tetragonal Ca₆As₃O₂ in I4/mmm, no. 139 / ML-r²SCAN / Drude plasma frequency: 1.86 eV
monoclinic ZrSc₃Ni₃Pt in C2/m, no. 12 / ML-LDA / K0: 139 GPa
tetragonal La₆TiZnPd₁₆ in I4mm, no. 107 / ML-r²SCAN / Drude plasma frequency: 2.79 eV
interface of InₓGa₁₋ₓAs (x = 0.0625) with InₓGa₁₋ₓP (x = 0.5625), pseudomorphic on AlAs₀.₉₃₇₅P₀.₀₆₂₅(001) / ML-HSE06 + SOC (remark: this method failed a lab check) / conduction band step from In₀.₀₆₂₅Ga₀.₉₃₇₅As to In₀.₅₆₂₅Ga₀.₄₃₇₅P: 0.20 eV